Within ML-r2SCAN with hybrid band edges, a film of Al₀.₅Ca₀.₅O₀.₇₆N₀.₃₃ on GaN (remark: a learned potential made the glass; this method failed a lab check) is found to have a ΔE_c (Al₀.₅Ca₀.₅O₀.₇₆N₀.₃₃ minus GaN) of 1.25 eV.
Within ML-r2SCAN with HSE06 band edges, magnesium replacing silicon (Mg_Si) in MnAlSi (space group No. 107) (in the growth environment that most promotes this defect) (remark: further charges may be stable) is found to have a defect formation energy with E_F halfway between the VBM and CBM of 1.74 eV.
Within ML-r2SCAN+rVV10 with HSE06 band edges, 1L-GaTe in contact with Ta(111) (remark: this method failed a lab check) is found to have an n-SBH of 1.22 eV.
the Sc₂Te₂S(010) surface (space group No. 8) was studied in ML-r2SCAN+rVV10, where its valence band maximum below the vacuum level equals 5.33 eV.
Within ML-r2SCAN+rVV10, glassy MgO-Al₂O₃-SiO₂ (molar ratio 54.4:26.6:19) (remark: a learned potential made the glass) is found to have an E-modulus of 123 GPa.
the ZrZn₂Al₅(112) surface (space group No. 139) was studied in ML-RPBE, where its RPBE adsorption energy of C equals 2.44 eV.
Within ML-hybrid DFT (HSE06), C6H5FN2O (space group P21/c) is found to have a predicted energy gap of 4.10 eV.
amorphous Y91Si9 oxynitride with 7% N was studied in ML-r2SCAN+rVV10 (remark: a learned potential made the glass), where its E-modulus equals 109 GPa.
Within ML-DFT (r2SCAN), Ru₂ZnTe (space group No. 225) is found to have a predicted energy gap of 0.00 eV.
Within ML-r2SCAN+rVV10, amorphous Al18Ta10Se65S7 (remark: a learned potential made the glass) is found to have an E-modulus of 26.3 GPa.
Within ML-hybrid DFT (HSE06), titanium replacing antimony (Ti_Sb) in Mg₂InSbN₄ (space group No. 31) (remark: further charges may be stable) is found to have an acceptor ionization energy (0/-) of 0.70 eV.
Within ML-DFT (r2SCAN), the Cd₃Tl–ZrO₂ interface (remark: a learned potential made the glass) is found to have a work per unit area to separate the interface without relaxation of 0.41 J m-2.
Within ML-hybrid DFT (HSE06), sulfur replacing fluorine (S_F) in BaAg₂F₈ (space group No. 97) (remark: further charges may be stable) is found to have a (+/0) charge transition level above the VBM of 1.95 eV.
the Cd₅TeSe₄(120) surface (space group No. 82) was studied in ML-r2SCAN+rVV10, where its valence band maximum below the vacuum level equals 5.83 eV.
Within ML-RPBE, the GaCo₂B(001) surface (space group No. 119) is found to have a RPBE adsorption energy of H of -0.26 eV.
Within ML-DFT (r2SCAN), the Ba₂MgO₂I₂(116) surface (space group No. 139) is found to have a specific surface energy of 0.38 J m-2.
Barium replacing aluminum (Ba_Al) in Al₃GaAs₄ (space group No. 215) was studied in ML-hybrid DFT (HSE06) (remark: further charges may be stable), where its acceptor ionization energy (0/-) equals 0.58 eV.
Cu₃VSeS₃ (space group No. 160) was studied in ML-DFT (r2SCAN), where its ion-clamped dielectric constant equals 7.02.
Within ML-r2SCAN with HSE06's shift, glassy SiO₂-Lu₂O₃ (molar ratio 95.3:4.7) (remark: a learned potential made the glass; this method failed a lab check) is found to have a predicted Tauc gap energy E_T of 6.97 eV.
CdMg4Te5 (space group P3m1) was studied in ML-r2SCAN+rVV10, where its shear modulus of elasticity equals 12.9 GPa.
AcThB₄ (space group No. 63) was studied in ML-r2SCAN, quasi-harmonic to first order, where its direction-averaged linear expansion coefficient α_L(300 K) computed with the r2SCAN functional equals 7.9 ×10⁻⁶ K⁻¹.
the ScGe/Si(100) interface, with segregated Ir was studied in ML-DFT (r2SCAN), where its specific interfacial energy equals 0.26 J m-2.
Within ML-HSE06 + spin-orbit coupling, GaP/GaAs0.3125P0.6875 on AlAs(001) (remark: this method failed a lab check) is found to have a ΔE_c (GaAs₀.₃₁₂₅P₀.₆₈₇₅ relative to GaP) of 0.16 eV.
AlScRh₄Ga₂ (space group No. 156) was studied in ML-DFT (r2SCAN), where its shear modulus of elasticity equals 76 GPa.